Output of a DFT surrogate for real and hypothetical materials (not calculations).

* magnesium fluoride (100) (P4₂/mnm) grown on lead telluride (100) (Fm3̄m): ML-r2SCAN+rVV10 shortest distance across 2.94 Å
* Tl2Te3O8(IO3)4 (P-1): ML-r2SCAN shifted to the HSE06 gap predicted onset above band gap 0.125 eV
* MoW₂AsB₃ (Cmcm): ML-DFT (r2SCAN) interband ε2 (2 eV) 24.6
* SeCaSn₂P₂ (P4mm): ML-r2SCAN+rVV10 elastic constant (C11) 106 GPa
* KLiScRhO4 (I-4): ML-r2SCAN + spin-orbit coupling r2SCAN gap with the coupling 1.54 eV
* BiSc6Se5 (C2/m): ML-DFT (r2SCAN) cohesive energy with spin-orbit coupling 4.79 eV/atom
* Si3Bi3Ir4 (P2/m): ML-DFT (r2SCAN) lowest plasma frequency 2.48 eV
* Mg₃Si₃Te₂O₁₁ (P2₁): ML-hybrid DFT (HSE06) birefringence 0.148
* MnNa₂GeO₄ (Pc), at 300 K: ML-r2SCAN+U frequency below which heat is carried (50%) 52.9 cm-1
* PdIr₇ZnAl₂Sr (Cmcm): ML-DFT (r2SCAN) rms Fermi velocity 3.08 ×10⁵ m/s
* PdTeO₃ (C2/m): ML-r2SCAN + spin-orbit coupling conduction spin splitting 0.0 meV
* Ta3Mn2Ag4Ge3 (Pm-3n): ML-DFT (r2SCAN) elastic constant (C12) 100 GPa